Machine-learning estimates, not calculations

ML-predicted r²SCAN predicts that diffusion of Zn-site As via Zn vacancies in ZnTe (zinc telluride) (charge state -2) has a migration barrier of 1.61 eV. ML-r²SCAN predicts that diffusion of Ti-site Li via Ti vacancies in TiN (titanium nitride) has a migration barrier of 3.13 eV. estimated r²SCAN gives diffusion of interstitial O in cubic C [Fd-3m] (diamond-cubic, charge state +2) a migration barrier of 3.85 eV.